the CuGa2–InAlP2 (001) interface was studied in ML-r2SCAN with HSE06 band edges (remark: this method failed a lab check), where its electron barrier equals 1.20 eV.
Within ML-r2SCAN+rVV10 with HSE06 band edges, an orthorhombic HfSi (001)/trigonal Si3N4 (10-10) stack (remark: this method failed a lab check) is found to have an electron barrier of 3.78 eV.
Ag2CdAlF7 (Imma) was studied in ML-r2SCAN+U, where its mean electron mass equals 0.52 electron masses.
orthorhombic Ga6Si2B3As9(110) surface (Pca2_1) (from the bulk band edges) was studied in ML-HSE, where its ionization potential equals 4.95 eV.